| Formula | Method | Remark | Static dielectric constant |
|---|---|---|---|
| Ti–Si–Hf–O glass (19 at.% Ti, 11.7 at.% Si, 2.7 at.% Hf and 66.7 at.% O) | ML-r²SCAN | a learned potential made the glass | 13.4 |
| amorphous Al59Co17Lu13Zr11 oxynitride with 9% N | ML-r²SCAN | a learned potential made the glass | 12.0 |
| Zn–Sn–Al–Ga–O glass (29.5 at.% Zn, 9.7 at.% Sn, 3.1 at.% Al, 1.8 at.% Ga and 56 at.% O) | ML-r²SCAN | a learned potential made the glass | 13.4 |
| TaTeSe glass (atomic ratio Ta:Te:Se = 9:36:55) | ML-r²SCAN | a learned potential made the glass | 21.5 |
| Zn–Sn–Al–In–O glass (13.3 at.% Zn, 12.1 at.% Sn, 9.7 at.% Al, 5.2 at.% In and 59.8 at.% O) | ML-r²SCAN | a learned potential made the glass | 13.2 |
| SiSbTeSe glass (atomic ratio Si:Sb:Te:Se = 54:6:15:25) | ML-r²SCAN | a learned potential made the glass | 11.4 |
| amorphous Al69Si27B4 oxide | ML-r²SCAN | a learned potential made the glass | 6.92 |
| CrSiNH glass (atomic ratio Cr:Si:N:H = 13:26:9:52, ρ = 2.368 g/cm³) | ML-r²SCAN | a learned potential made the glass | 11.9 |
| AsTeS glass (atomic ratio As:Te:S = 8:72:20) | ML-r²SCAN | a learned potential made the glass | 30.7 |
| Ga–P–Ti–O glass (22.9 at.% Ga, 8.6 at.% P, 4.3 at.% Ti and 64.3 at.% O) | ML-r²SCAN | a learned potential made the glass | 9.3 |
| Si–Ba–O–N glass (34.7 at.% Si, 3 at.% Ba, 41.7 at.% O and 20.5 at.% N) | ML-r²SCAN | a learned potential made the glass | 6.35 |
| Sn–In–Ge–O glass (21.8 at.% Sn, 10.9 at.% In, 2.5 at.% Ge and 64.9 at.% O) | ML-r²SCAN | a learned potential made the glass | 14.8 |
| SiC0.111 glass (ρ = 2.349 g/cm³) | ML-r²SCAN | a learned potential made the glass | 17.5 |
| AgSbSe glass (atomic ratio Ag:Sb:Se = 4:32:64) | ML-r²SCAN | a learned potential made the glass | 26.5 |
| La–Al–Hf–O–N glass (24.6 at.% La, 15.6 at.% Al, 4.5 at.% Hf, 27.7 at.% O and 27.7 at.% N) | ML-r²SCAN | a learned potential made the glass | 22.6 |
| amorphous Si65La19Al10Th6 oxynitride with 68% N | ML-r²SCAN | a learned potential made the glass | 13.1 |
| Al–Y–O glass (24.8 at.% Al, 15.2 at.% Y and 60 at.% O) | ML-r²SCAN | a learned potential made the glass | 12.3 |
| Te–Hf–O–N glass (24.3 at.% Te, 10.9 at.% Hf, 53.8 at.% O and 11 at.% N) | ML-r²SCAN | a learned potential made the glass | 18.7 |
| amorphous Nb68Si28Ti4 oxide | ML-r²SCAN | a learned potential made the glass | 14.8 |
| amorphous Al47Hf31W22 oxide | ML-r²SCAN | a learned potential made the glass | 11.7 |
| amorphous Si33C40H19O8 at 2.075 g/cm³ | ML-r²SCAN | a learned potential made the glass | 6.94 |
| Sn–In–Lu–O glass (15.2 at.% Sn, 11.1 at.% In, 10.7 at.% Lu and 63 at.% O) | ML-r²SCAN | a learned potential made the glass | 15.5 |
| Hf–Mg–Si–O glass (16.7 at.% Hf, 13.6 at.% Mg, 7.6 at.% Si and 62.1 at.% O) | ML-r²SCAN | a learned potential made the glass | 12.8 |
| Hf–Y–Si–O–N glass (19.8 at.% Hf, 13 at.% Y, 4.5 at.% Si, 52.1 at.% O and 10.7 at.% N) | ML-r²SCAN | a learned potential made the glass | 18.6 |